At the ML-DFT (r2SCAN) level, CaY2In18Pt3 [R-3] shows a plasma energy ħω_p of 3.7 eV.

According to ML-DFT (r2SCAN), Nb21Ag26Mo6Pd4W6 [P-3m1] has a plasma energy ħω_p of 3.0 eV.

According to ML-DFT (r2SCAN), Na3CuAs3 [C2/m] has a plasma energy ħω_p of 2.5 eV.

According to ML-DFT (r2SCAN), La2YRu2Hg2N3 [I4/mmm] has a plasma energy ħω_p of 4.2 eV.

According to ML-DFT (r2SCAN), GdAl6VIn3Ir3 [P1] has a plasma energy ħω_p of 2.3 eV.

At the ML-DFT (r2SCAN) level, K2Pt2Ge [I4/m] shows a plasma energy ħω_p of 2.9 eV.

According to ML-r2SCAN+U, Cu2CoFe3(PS4)6 [P1] has a plasma energy ħω_p of 0.4 eV.

According to ML-r2SCAN, from the Fermi surface, Nb5Sb6 [P63/mcm] has an average plasma frequency of 2.2 eV.

At the ML-r2SCAN+rVV10 level, Ti3Ru3AsP2 [P-6] shows a plasma energy ħω_p of 2.3 eV.

According to ML-DFT (r2SCAN), Sn5Ge4 [Pmc21] has a plasma energy ħω_p of 2.5 eV.

At the ML-DFT (r2SCAN) level, PdNb3S6 [P63/mcm] shows a plasma energy ħω_p of 2.2 eV.

According to ML-DFT (r2SCAN), Zr4FeRu3 [P4/mmm] has a plasma energy ħω_p of 3.7 eV.

At the ML-r2SCAN+rVV10 level, Ba4GeZn [P4/mmm] shows a plasma energy ħω_p of 2.4 eV.

According to ML-DFT (r2SCAN), Ca2Mn2C3 [C2/m] has a plasma energy ħω_p of 2.3 eV.

At the ML-DFT (r2SCAN) level, Sr2Pd2Ga [Immm] shows a plasma energy ħω_p of 4.1 eV.

According to ML-DFT (r2SCAN), Y21Fe8C12P7 [Fm-3m] has a plasma energy ħω_p of 1.1 eV.